Values estimated by a neural network for known or invented materials (not calculations):

Compound; Space group; Case; Theory; Remark; Result
orthorhombic Ba₅Sn₂P₆; Pbam; Si incorporated on the P sublattice, at the allowed chemical potentials that minimize its formation energy; ML-r2SCAN+rVV10 with HSE06 band edges; further charges may be stable; defect formation energy E^f for a mid-gap Fermi level 1.64 eV
amorphous potassium strontium silicon oxide (Sr/(K+Sr+Si) = 0.36, Si/(K+Sr+Si) = 0.11); -; -; ML-r2SCAN with HSE06's shift; "a learned potential made the glass; this method failed a lab check"; estimated Tauc band gap 3.46 eV
LaCrO₃ (001)/Ca₂SnO₄ (010) interface, lattice match 2; -; -; ML-r2SCAN+rVV10 with HSE06 band edges; -; valence band offset of LaCrO₃ with respect to Ca₂SnO₄ 1.14 eV
monoclinic Ba₂Mg₉In₃; C2/c; -; ML-r²SCAN; -; average linear thermal expansion coefficient at 300 K 19.9 ×10⁻⁶ K⁻¹